Estimated by a model fitted to DFT

1. zinc-blende SiGe (space group F-43m), interstitial C atom paired with As occupying one Si site at nearest-neighbour distance, an ordered alloy: estimated HSE06 (remark: shallow levels aren't counted) +1/0 level relative to the VBM 0.51 eV
2. cubic BAs (space group F-43m), nearest-neighbour pair of interstitial Fe and a single As vacancy: estimated HSE06 binding energy (positive if they attract) (v_As(0) + Fe_i(+1) → v_As–Fe_i(+1)) 2.54 eV
3. rutile GeO2, Mg_Ge-H_i complex: surrogate HSE06 binding energy at E_F = the conduction band's bottom 1.28 eV
4. ZB GaAs, nearest-neighbour pair of a single As atom replacing Ga and Sc on the Ga sublattice: surrogate HSE06 (remark: shallow levels aren't counted) transition level below conduction band (+2/+1) 0.88 eV